Estimated by a model fitted to DFT

Within ML-r2SCAN+rVV10, F-43m NdPdBi(110) on P21/c As2Se3(010) is found to have a work of separation of 0.94 J/m².

Within ML-r2SCAN+rVV10, Ti3AlN(110)/Ti8C5(01-12) is found to have a work of separation of 3.93 J/m².

Within ML-r2SCAN+rVV10, Gd3NbO7(111)/BaGeF6(11-20) is found to have a work of separation of 1.63 J/m².

Ta2GaC(0001)/AgTcO4(101) was studied in ML-r2SCAN+rVV10 (remark: this method failed a lab check: work of separation), where its work of separation equals 3.93 J/m².

Within ML-r2SCAN+rVV10, MnAl(001)/LiPb(10-11) is found to have a work of separation of 1.9 J/m².

Within ML-r2SCAN+rVV10, P-6m2 MoP(10-10) on P-6m2 ZrTe(11-20) is found to have a work of separation of 2 J/m².

Within ML-r2SCAN+rVV10, PdSb2(110)/V(110) is found to have a work of separation of 3.29 J/m².

Within ML-r2SCAN+rVV10, Fm-3m Fe3Al(111) on P63/mmc MnTe(0001) (remark: this method failed a lab check: work of separation) is found to have a work of separation of 1.63 J/m².

Within ML-r2SCAN+rVV10, SrTl(100)/MgPd(110) is found to have a work of separation of 1.73 J/m².

Pt(111) on NaTaO3(010) (orthorhombic perovskite structure) was studied in ML-r2SCAN+rVV10 (remark: this method failed a lab check: a work of adhesion's change between two substrates), where its work of separation equals 0.87 J/m².

LaSF(001)/PdSe2(001) was studied in ML-r2SCAN+rVV10, where its work of separation equals 0.63 J/m².

YAlO3(001)/RbTbSe2(10-14) was studied in ML-r2SCAN+rVV10, where its work of separation equals 0.94 J/m².

Os(0001)/FePd(101) was studied in ML-r2SCAN+rVV10, where its work of separation equals 4.92 J/m².

Ir(100)/Cu3Au(111) was studied in ML-r2SCAN+rVV10, where its work of separation equals 4.11 J/m².

Within ML-r2SCAN+rVV10, CuTe(001)/La2BiO2(101) is found to have a work of separation of 0.72 J/m².

Mo2N(001)/hexagonal Co(0001) was studied in ML-r2SCAN+rVV10, where its work of separation equals 3.58 J/m².

Within ML-r2SCAN+rVV10, Hf2S(0001)/SnTe(111) (remark: this method failed a lab check: work of separation) is found to have a work of separation of 2.78 J/m².

monoclinic MoO2(10-1)/CaNb2O4(010) was studied in ML-r2SCAN+rVV10 (remark: this method failed a lab check: work of separation), where its work of separation equals 1.86 J/m².

Fd-3m LuIr2(111) on I4/mmm TiAl3(001) was studied in ML-r2SCAN+rVV10, where its work of separation equals 4.7 J/m².

Within ML-r2SCAN+rVV10, P6/mmm ScB2(10-11) on P-4m2 Ga2AsP(112) [zincblende (110)] (remark: this method failed a lab check: work of separation) is found to have a work of separation of 1.69 J/m².

Within ML-r2SCAN+rVV10, In(101)/CaZn2P2(0001) (remark: this method failed a lab check: work of separation) is found to have a work of separation of 0.8 J/m².

LuMg(100)/B(10-11) was studied in ML-r2SCAN+rVV10 (remark: this method failed a lab check: work of separation), where its work of separation equals 4.22 J/m².

Within ML-r2SCAN+rVV10, the HfO2(−111) (baddeleyite structure)–Ca(001) interface (remark: this method failed a lab check: a work of adhesion's change between two substrates) is found to have a work of separation of 1.31 J/m².

LuMg(110)/TbAs(100) was studied in ML-r2SCAN+rVV10, where its work of separation equals 1.94 J/m².